Estimates from a network trained on simulations for materials that may not exist (not calculations):

Task: estimate the ML-HSE06 result for monoclinic YScHf2P4 in No. 10.
Answer: predicted E_gap 0.00 eV

Q: What does ML-r²SCAN give for Y12Sc8Co15Ge40 in P-1?
A: The formation energy from the elements is -0.61 eV per atom.

Q: What does ML-r²SCAN with hybrid band edges give for 4H-SiC covered by amorphous Ba2Sc2O5 (remark: a learned potential made the glass; this method failed a lab check)?
A: The conduction band discontinuity (barrier for electrons) is 0.21 eV.

Q: What does ML-HSE06 give for tetragonal RbAlS2 in No. 122?
A: The predicted E_gap is 4.56 eV.

Task: estimate the ML-r²SCAN result for a-HfLaScOxNy (Hf:La:Sc = 71:16:13, O:N = 92:8) (remark: a learned potential made the glass).
Answer: dielectric constant κ (static) 21.2

Q: What does ML-HSE06 + SOC give for In0.3125Al0.6875Sb/In0.25Al0.75Sb on In0.625Al0.375As(001) (remark: this method failed a lab check)?
A: The barrier height for holes going from In0.3125Al0.6875Sb to In0.25Al0.75Sb is 0.06 eV.

Q: What does ML-r²SCAN give for a (010) slab of orthorhombic Li6GdBiP2S11 in No. 31?
A: The NH3 adsorption energy using the regularized-restored SCAN (r²SCAN) functional is -0.99 eV.

Task: estimate the ML-RPBE result for a (111) slab of orthorhombic SrLaCuS3 in No. 63.
Answer: C adsorption energy (RPBE) 4.53 eV

Q: What does an ML model of a dielectric-dependent hybrid + SOC give for a β-Al0.25In0.25Ga1.5O3/β-Ga0.75Al1.25O3 heterostructure, coherently strained to (010)-oriented β-Ga2O3 (remark: this method failed a lab check)?
A: The barrier height for holes going from β-Al0.25In0.25Ga1.5O3 to β-Al1.25Ga0.75O3 is 0.07 eV.

Task: estimate the ML-r²SCAN+rVV10 result for monolayer α-In2Se3 (tetrahedral In down) contacted by Sc (0001).
Answer: unrelaxed interfacial cleavage energy 6.23 J m-2

Q: What does ML-r²SCAN+rVV10 with HSE06 band edges give for monolayer GeS contacted by TiTe2 (remark: this method failed a lab check)?
A: The Schottky barrier to the conduction band is 1.79 eV.

Task: estimate the ML-r²SCAN result for orthorhombic CaP2RhSi2 in No. 74.
Answer: predicted E_gap 0.00 eV